Machine-learning estimates, not calculations

At the ML-estimated HSE06 level, C on N's site next to interstitial Li in h-BN shows a stabilization energy of the pair in C_N(-1) + Li_i(+1) → C_N–Li_i(0) of 1.8 eV.
According to estimated HSE06, the nearest-neighbour configuration of Si substituting for Al and W on the Al sublattice in θ-Al2O3 [C2/m] has a neutral-state association energy of 1.06 eV.
At the surrogate HSE06 level, substitutional Be on the Ge site as a nearest neighbour of a vacant O site in α-quartz GeO2 [P3121] shows a neutral complex dissociation energy of 3.85 eV.
At the ML-estimated HSE06 level, the 1NN complex of the Te_Si substitutional defect with an extra Fe atom between lattice sites in 4H-SiC shows a charge-neutral pair binding energy of 0.62 eV.
According to estimated HSE06, Mg in place of one Si atom paired with a Mn interstitial in c-Si has a binding energy (positive if they attract) (Mg_Si(-2) + Mn_i(+1) → Mg_Si–Mn_i(-1)) of 1.53 eV.
At the ML-HSE06 level, the Be_Hf substitutional defect as a nearest neighbour of the F_O substitutional defect in polar orthorhombic HfO2 shows a binding energy of the complex formed via Be_Hf(-2) + F_O(-1) → Be_Hf–F_O(-3) of 0.59 eV.
According to surrogate r2SCAN, Co migration by the interstitial mechanism in C [Fd-3m] (diamond-cubic, charge +3) has a long-range migration barrier of 1.92 eV.
According to estimated HSE06, Au on the Si sublattice as a nearest neighbour of Sn substituting for Ge in zinc-blende SiGe [F-43m] (an ordered alloy) (remark: shallow levels aren't counted) has a 0/-1 level, VBM-referenced of 0.38 eV.
At the ML-HSE06 level, the first-neighbour pair formed by a single Sc atom replacing Be and a single Li atom replacing Be in wurtzite BeO (remark: shallow levels aren't counted) shows a transition level above valence band (+1/0) of 0.45 eV.
According to ML-HSE06, the Fe_i-Fe_i complex in hexagonal La2O3 [P-3m1] (remark: shallow levels aren't counted) has a distance of the +2/+1 level below the conduction band of 2.02 eV.
According to ML-predicted HSE06, Al on Zr's site next to Ca on Hf's site in Hf0.5Zr0.5O2 in hafnia's polar orthorhombic form, with Hf and Zr in alternate (001) planes has a binding energy with pair and constituents neutral of 1.17 eV.
According to ML-estimated HSE06, Sn replacing a W atom beside Sb replacing a W atom in 2H-WSe2 [P63/mmc] (remark: shallow levels aren't counted) has a -1/-2 thermodynamic level (from VBM) of 0.73 eV.
At the ML-HSE06 level, a complex of Be replacing a Si atom and Ca in place of one Si atom in beta-Si3N4 [P63/m] (remark: shallow levels aren't counted) shows an energy of the 0/-1 transition above the valence band top of 1.31 eV.
According to ML-r2SCAN, Si on interstitial sites carrying total charge +1 in Ge [Fd-3m] (diamond-cubic) has an activation energy for migration of 0.74 eV.
According to ML-estimated HSE06, silver in place of one gallium atom paired with tellurium replacing a phosphorus atom in zinc-blende GaP (remark: shallow levels aren't counted) has a distance of the 0/-1 level below the conduction band of 1.75 eV.
According to ML-predicted HSE06, P at a site normally held by Ga in the first coordination shell of F occupying one N site in wurtzite GaN has a binding energy for E_F pinned at the conduction band's bottom of 1.6 eV.
At the ML-HSE06 level, the first-neighbour pair formed by Cl at an interstitial site and Be occupying one Ga site in zinc-blende GaAs [F-43m] shows a binding energy (positive if they attract) (Fermi level at the valence band's top) of 0.82 eV.
At the estimated HSE06 level, Ag on In's site next to interstitial Na in cubic InP [F-43m] shows a pair binding energy (Ag_In(-2) + Na_i(+1) → Ag_In–Na_i(-1)) of 0.85 eV.
According to estimated HSE06, a complex of arsenic in place of one nitrogen atom and a La_Al substitution in wurtzite AlN (remark: shallow levels aren't counted) has a E(+3/+2) − E_VBM of 0.69 eV.
According to ML-HSE06, a complex of a barium atom occupying a copper site and a titanium atom occupying a copper site in cuprite Cu2O has a binding energy associated with Ba_Cu(+1) + Ti_Cu(0) → Ba_Cu–Ti_Cu(+1) of 0.26 eV.
At the surrogate r2SCAN level, the +2 state of interstitially diffusing Cr in MgO (rock-salt) shows a diffusion barrier of 0.72 eV.
At the ML-estimated HSE06 level, the nearest-neighbour configuration of N on the O sublattice and W substituting for Zr in monoclinic ZrO2 shows a binding energy of the pair in charge state -2 of -0.08 eV.
At the estimated HSE06 level, the Ga_i defect adjacent to a single Mo atom replacing Ga in β-Ga2O3 (remark: shallow levels aren't counted) shows a ε(+4/+3) above the valence band maximum of 1.75 eV.
At the ML-estimated HSE06 level, the Si_In-In_i complex in bixbyite In2O3 [Ia-3] shows a binding energy in the neutral charge state of 1.3 eV.